Estimated by a model fitted to DFT

NdS(100) grown on Ga(111) | surrogate r2SCAN+rVV10 | work of separation: 1.28 J m⁻²
I4/mmm Rb2HgO2(001) on P4/nmm BaZrN2(001) | surrogate r2SCAN+rVV10 | work of separation: 1.13 J m⁻²
Ba(110)/Nb-terminated aluminium diboride-structured NbB₂(0001) | surrogate r2SCAN+rVV10 (remark: this method has passed no lab check, and failed one on pairs that react) | work of separation: 1.82 J m⁻²
Cu(001) on In2O3(11−20) (corundum structure) | surrogate r2SCAN+rVV10 (remark: this method failed a lab check: a work of adhesion's change between two substrates) | work of separation: 1.68 J m⁻²
Pd(001)/HfO₂(101) (tetragonal zirconia type) | surrogate r2SCAN+rVV10 (remark: this method failed a lab check: a work of adhesion's change between two substrates) | work of separation: 1.36 J m⁻²
TaO₂(110) grown on Ni₃Sn₄(001) | surrogate r2SCAN+rVV10 | work of separation: 1.19 J m⁻²
Cr(110)/MnP-structured NiGe(111) | surrogate r2SCAN+rVV10 (remark: this method has passed no lab check, and failed one on pairs that react) | work of separation: 3.7 J m⁻²
Pm-3n Nb3Sn(100) on I4/mcm Co2B(211) | surrogate r2SCAN+rVV10 | work of separation: 3.9 J m⁻²